Estimated by a model fitted to DFT

Q: What does ML-predicted r2SCAN+rVV10 give for P42/mnm IrO2(101) on Pm-3m PrHg(111)?
A: The ideal work of separation (W_sep) is 4.08 J/m².

Q: What does ML-predicted r2SCAN+rVV10 give for Pm-3m NiAl(110) on F-43m BAs(100) (remark: this method failed a lab check: work of separation)?
A: The ideal work of separation (W_sep) is 2.19 J/m².

Task: estimate the ML-predicted r2SCAN+rVV10 result for P63/mmc NiSb(10-10) on Fm-3m BaTe(100) (remark: this method failed a lab check: work of separation).
Answer: ideal work of separation (W_sep) 0.44 J/m²

Task: estimate the ML-predicted r2SCAN+rVV10 result for YSi(111) on InGa₃N₄(010) [wurtzite (11-20)] (remark: this method failed a lab check: work of separation).
Answer: ideal work of separation (W_sep) 1.88 J/m²

Q: What does ML-predicted r2SCAN+rVV10 give for Ga(010) deposited on HfN(001) (remark: this method has passed no lab check, and failed one on pairs that react)?
A: The separation work is 2.11 J/m².

Q: What does ML-predicted r2SCAN+rVV10 give for LaPd₃(110) on SrIn₂P₂(10-10) (remark: this method failed a lab check: work of separation)?
A: The ideal work of separation (W_sep) is 1.78 J/m².

Q: What does ML-predicted r2SCAN+rVV10 give for Os(0001) on SrS(100) (remark: this method failed a lab check: work of separation)?
A: The ideal work of separation (W_sep) is 0.95 J/m².

Q: What does ML-predicted r2SCAN+rVV10 give for BaMg₂As₂(10-11) on Y₃GaO₆(110)?
A: The ideal work of separation (W_sep) is 1 J/m².

Q: What does ML-predicted r2SCAN+rVV10 give for CrB₄(101) on FeNi(001)?
A: The ideal work of separation (W_sep) is 4.49 J/m².

Task: estimate the ML-predicted r2SCAN+rVV10 result for NiAl(110) deposited on PbWO₄(001) (remark: this method failed a lab check: a work of adhesion's change between two substrates).
Answer: separation work 0.72 J/m²

Task: estimate the ML-predicted r2SCAN+rVV10 result for NiSi(111) on FeRh(100).
Answer: ideal work of separation (W_sep) 4.28 J/m²

Q: What does ML-predicted r2SCAN+rVV10 give for Cmcm YGe(111) on Pm-3m PrMg(111)?
A: The ideal work of separation (W_sep) is 1.74 J/m².

Q: What does ML-predicted r2SCAN+rVV10 give for MgF₂(110) on AgAlSe₂(101)?
A: The ideal work of separation (W_sep) is 0.73 J/m².

Q: What does ML-predicted r2SCAN+rVV10 give for Hf₂Si(001) on δ-NbN(100)?
A: The ideal work of separation (W_sep) is 3.17 J/m².

Task: estimate the ML-predicted r2SCAN+rVV10 result for Rh₂O₃(010) on Gd₃NbO₇(100).
Answer: ideal work of separation (W_sep) 1.98 J/m²

Q: What does ML-predicted r2SCAN+rVV10 give for Ba(110) deposited on C-terminated W₂C(110) (remark: this method has passed no lab check, and failed one on pairs that react)?
A: The separation work is 2.22 J/m².